| Compound | Method | Remark | Interfacial work of separation [J m⁻²] |
|---|---|---|---|
| Au(100)/GdTaO4(001) | ML-r2SCAN+rVV10 | this method failed a lab check | 0.68 |
| NiGe(001)/Tl(0001) | ML-r2SCAN+rVV10 | this method failed a lab check | 1.48 |
| NiAl(110)/SrAu2O4(110) | ML-r2SCAN+rVV10 | this method failed a lab check | 3.78 |
| NbRu(101)/Ta2N(10-10) | ML-r2SCAN+rVV10 | this method failed a lab check | 4.53 |
| NiSi2(111)/CuGaS2(101) | ML-r2SCAN+rVV10 | this method failed a lab check | 1.07 |
| CrSBr(001)/WTe2(001) | ML-r2SCAN+rVV10 | this method failed a lab check | 0.24 |
| Na(100)/PdAs2(111) | ML-r2SCAN+rVV10 | this method failed a lab check | 1.59 |
| P-3m1 Ni2In3(01-11) on R-3m NaInS2(10-14) | ML-r2SCAN+rVV10 | this method failed a lab check | 0.77 |